Machine-learning estimates, not calculations

{"compound": "Ta₅B₆(010) on nickel diantimonide (010)", "method": "ML-predicted r²SCAN+rVV10", "work of separation [J/m²]": 1.86}
{"compound": "strontium(0001) on LaZn(110)", "method": "ML-predicted r²SCAN+rVV10", "work of separation [J/m²]": 1.1}
{"compound": "titanium nitride (001)/lanthanum gallate (100) stack", "method": "ML-predicted r²SCAN+rVV10", "remark": "this method failed a lab check: a work of adhesion's change between two substrates", "work of separation [J/m²]": 1.79}
{"compound": "Ibam Ba2ZnAs2(010) on Cmc21 Ag2GeS3(110)", "method": "ML-predicted r²SCAN+rVV10", "work of separation [J/m²]": 1.18}
{"compound": "Fm-3m Yb(110) on I4/mmm Ba4As2O(001)", "method": "ML-predicted r²SCAN+rVV10", "remark": "this method failed a lab check: work of separation", "work of separation [J/m²]": 0.98}
{"compound": "trinickel silicide (111) on platinum diselenide (0001)", "method": "ML-predicted r²SCAN+rVV10", "work of separation [J/m²]": 1.45}
{"compound": "Pm-3m TiRu(111) on Im-3m Nb(110)", "method": "ML-predicted r²SCAN+rVV10", "work of separation [J/m²]": 4.62}
{"compound": "dicobalt silicide (001) on platinum(100)", "method": "ML-predicted r²SCAN+rVV10", "work of separation [J/m²]": 4.56}
{"compound": "lithium oxide (111) on aluminum arsenide (110)", "method": "ML-predicted r²SCAN+rVV10", "work of separation [J/m²]": 0.31}
{"compound": "Pnma Ni2Si(100) on R-3m PdCoO2(0001)", "method": "ML-predicted r²SCAN+rVV10", "work of separation [J/m²]": 4.81}
{"compound": "Cu₆Sn₅(001) on Nb₂Se(001)", "method": "ML-predicted r²SCAN+rVV10", "work of separation [J/m²]": 1.23}
{"compound": "titanium disilicide (111) [Fddd] on trititanium aluminide (101̄0)", "method": "ML-predicted r²SCAN+rVV10", "work of separation [J/m²]": 3.9}
{"compound": "Cmcm Nb2B3(010) on Pnma NiGe(001)", "method": "ML-predicted r²SCAN+rVV10", "work of separation [J/m²]": 3.55}
{"compound": "zirconium monosulfide (001) on Y₂BiO₂(001)", "method": "ML-predicted r²SCAN+rVV10", "work of separation [J/m²]": 1.64}
{"compound": "Ba₃Nb₂O₈(011̄2) on SrZn₂As₂(101̄1)", "method": "ML-predicted r²SCAN+rVV10", "work of separation [J/m²]": 0.78}
{"compound": "molybdenum monoboride (001) on Ca₃VN₃(001)", "method": "ML-predicted r²SCAN+rVV10", "remark": "this method failed a lab check: work of separation", "work of separation [J/m²]": 2.36}
{"compound": "copper germanium telluride (101) on trinickel phosphide (110)", "method": "ML-predicted r²SCAN+rVV10", "work of separation [J/m²]": 1.59}
{"compound": "Pm-3m HfIr3(111) on P63/mmc Co(0001)", "method": "ML-predicted r²SCAN+rVV10", "work of separation [J/m²]": 4.5}
{"compound": "manganese(II) fluoride (101) on SrNiF₆(112̄0)", "method": "ML-predicted r²SCAN+rVV10", "work of separation [J/m²]": 0.51}
{"compound": "bismuth(0001)/lithium oxide (110) stack", "method": "ML-predicted r²SCAN+rVV10", "remark": "this method failed a lab check: a work of adhesion's change between two substrates", "work of separation [J/m²]": 0.3}
{"compound": "ruthenium diboride (110) on nickel(100)", "method": "ML-predicted r²SCAN+rVV10", "work of separation [J/m²]": 4.46}
{"compound": "zinc fluoride (100) on BST50(100) [perovskite (110)]", "method": "ML-predicted r²SCAN+rVV10", "work of separation [J/m²]": 1.68}
{"compound": "KNdTe₂(101̄4) on gallium selenide (0001) [P6₃/mmc]", "method": "ML-predicted r²SCAN+rVV10", "work of separation [J/m²]": 0.26}
{"compound": "Pm-3m CoAl(110) on R-3c GaF3(10-14)", "method": "ML-predicted r²SCAN+rVV10", "remark": "this method failed a lab check: work of separation", "work of separation [J/m²]": 1.54}